Approximate values from a learned model for known or invented materials (not calculations):

amorphous Si76Zr17B7 oxide by ML-r2SCAN+rVV10 (remark: a learned potential made the glass) -> modulus of elasticity 62 GPa
melt-quenched amorphous Mo68Al32 by ML-r²SCAN (remark: a learned potential made the glass) -> density (d) 7.85 g/cm³
Sr3Mn in contact with a-Al2O3 by ML-r²SCAN (remark: a learned potential made the glass; this method failed a lab check) -> effective work function 3.29 eV
junction between β-Ga2O3 and β-Al1.25Ga0.75O3 on β-Al0.75In0.5Ga0.75O3(−201) by an ML model of a dielectric-dependent hybrid + SOC (remark: this method failed a lab check) -> ΔEc (β-Al1.25Ga0.75O3 relative to β-Ga2O3) 0.98 eV
Al2In5N7 (P-42m, no. 111) by ML-HSE -> predicted energy gap 1.49 eV
crystalline TiWN2 in contact with a-SiO2 by ML-r²SCAN (remark: a learned potential made the glass) -> unrelaxed W_sep 1.07 J m⁻²
glassy 48.1Li2O·40.6In2O3·11.3SnO2 by ML-r2SCAN+rVV10 (remark: a learned potential made the glass) -> density (d) 5.29 g/cm³
crystalline MoTa in contact with a-HfSiO4, with 2 interfacial O atoms per nm² by ML-r²SCAN (remark: a learned potential made the glass; this method failed a lab check) -> effective work function 4.26 eV